Crystal, Symmetry, Theory, Remark, Result
Ca5Au3 on GaAs(001), -, ML-r2SCAN, -, interface energy -0.9 J/m²
Nb(110) bonded to PbF2(111), -, ML-r²SCAN+rVV10, this method failed a lab check, work of separation 1.4 J/m²
HfRe on amorphous Al2O3, -, ML-r2SCAN, a learned potential made the glass; this method failed a lab check, effective work function 3.7 eV
tetragonal Ga2SnTe4, No. 79, ML-r²SCAN+rVV10, -, energy of formation -0.3 eV per atom
glassy Zr0.7Nb0.22La0.08O2.07, -, ML-r²SCAN with HSE06's shift, a learned potential made the glass; this method failed a lab check, predicted Tauc gap 4.5 eV
Sr(111) bonded to Y2Si2O7(110), -, ML-r²SCAN+rVV10, this method failed a lab check, work of separation 0.8 J/m²
Sr2PdO4, Amm2, "ML-HSE06, on the structure from r²SCAN+U", -, electronic permittivity 5.2
Sb solute in Au at 500 K, -, ML-r2SCAN, -, free energy of segregation to grain boundaries -0.4 eV
monoclinic C10H10Cl4Se6Ca, No. 14, ML-r²SCAN+rVV10, -, hole mass 4 m_e
cubic Zn6SnO8, No. 225, ML-r2SCAN, -, electronic permittivity 4.3
amorphous Si70Al12Ni11Pb7 oxynitride with 25% N, -, ML-r2SCAN, a learned potential made the glass, static dielectric constant 7.0
tetragonal NaGaCl4, No. 82, ML-HSE06, -, energy of formation -1.6 eV per atom
"a-SiC:H (80 at.% Si, 5 at.% C and 15 at.% H, 1.956 g/cm3)", -, ML-r²SCAN+rVV10, a learned potential made the glass, formation energy 0.3 eV/atom
NaIrF6, I-4m2, ML-HSE06, -, predicted band gap 2.2 eV
glassy Se0.61Ga0.24As0.15, -, an ML model of a learned potential, -, density 4.5 g/cm³
Hg0.1875Mg0.8125S/GaAs0.5625Sb0.4375 on GaAs(001), -, ML-HSE06 with spin–orbit coupling, this method failed a lab check, electron barrier from the first layer into the second 0.2 eV